Surrogate-model predictions

Mo₃Ge (110)/ScNi₂ (110)
functional: ML-predicted r²SCAN+rVV10
work of separation: 5.84 J/m²

ScRh₃ (100)/RbNdS₂ (10-14)
functional: ML-predicted r²SCAN+rVV10
remark: this method failed a lab check: work of separation
work of separation: 1.56 J/m²

Ti₂O (10-10)/cubic ZnS (111)B
functional: ML-predicted r²SCAN+rVV10
remark: this method failed a lab check: work of separation
work of separation: 2.92 J/m²

Ti (10-11)/Ca₃VN₃ (001)
functional: ML-predicted r²SCAN+rVV10
remark: this method failed a lab check: work of separation
work of separation: 2.68 J/m²

FeNi₃ (110)/MoC (11-20)
functional: ML-predicted r²SCAN+rVV10
work of separation: 4.19 J/m²

MgSe (100)/RbYS₂ (11-20)
functional: ML-predicted r²SCAN+rVV10
work of separation: 0.61 J/m²

Co₂B (101)/CuAl (10-1)
functional: ML-predicted r²SCAN+rVV10
work of separation: 4.03 J/m²

Pnma SrRuO3(010) on Fm-3m K2O(111)
functional: ML-predicted r²SCAN+rVV10
remark: this method failed a lab check: work of separation
work of separation: 1.61 J/m²

t-ZrO₂ (001)/NaBr (100)
functional: ML-predicted r²SCAN+rVV10
work of separation: 0.32 J/m²

C2/c GdNbO4(010) on P21/c TaON(111)
functional: ML-predicted r²SCAN+rVV10
work of separation: 1.08 J/m²

Ta₂GaC (0001)/rhombohedral LaAlO₃ (11-20)
functional: ML-predicted r²SCAN+rVV10
remark: this method failed a lab check: work of separation
work of separation: 2.03 J/m²

Fe₃Al₂Si₄ (001)/Nb₄N₅ (100)
functional: ML-predicted r²SCAN+rVV10
work of separation: 2.66 J/m²

CuZn (110)/Cu₂O (111) (cuprite structure)
functional: ML-predicted r²SCAN+rVV10
remark: this method failed a lab check: a work of adhesion's change between two substrates
work of separation: 1.93 J/m²

Y₅Ge₃ (0001)/CuAl₂ (110)
functional: ML-predicted r²SCAN+rVV10
work of separation: 2.74 J/m²

Pm-3m Cu3Au(110) on Pbcn Rh2O3(100)
functional: ML-predicted r²SCAN+rVV10
remark: this method failed a lab check: work of separation
work of separation: 2.26 J/m²

CoPt (001)/Ta₄AlC₃ (0001)
functional: ML-predicted r²SCAN+rVV10
work of separation: 5.78 J/m²